Surrogate-model predictions

monoclinic hafnia (space group P2<sub>1</sub>/c), complex formed by interstitial chromium and hafnium-site titanium (Cr<sub>i</sub>–Ti<sub>Hf</sub>) by ML-estimated DFT-HSE06 => binding energy (positive if they attract) (Fermi level at mid-gap) 0.47 eV
4H-silicon carbide, complex formed by carbon-site zirconium and silicon-site sulfur (Zr<sub>C</sub>–S<sub>Si</sub>) by ML-predicted DFT-HSE06 => binding energy (positive if they attract) (S_Si(+1) + Zr_C(0) → S_Si–Zr_C(+1)) 1.46 eV